Surrogate-model predictions

crystal & method & remark & work of separation [J/m2] \\
\hline
L12 NbRh₃ (110)/tetragonal SnO₂ (110) interface & ML-estimated r²SCAN+rVV10 & this method failed a lab check: work of separation & 2.1 \\
hexagonal Hf₃Al₃C₅ (0001)/tetragonal GeO₂ (100) interface & ML-estimated r²SCAN+rVV10 & this method failed a lab check: work of separation & 3.13 \\
tetragonal Ca₄Sb₂O (001)/monoclinic HfO₂ (111̄) interface & ML-estimated r²SCAN+rVV10 & - & 0.69 \\
hexagonal ZrB₂ (0001)/rhombohedral PdCoO₂ (011̄2) interface & ML-estimated r²SCAN+rVV10 & - & 4.35 \\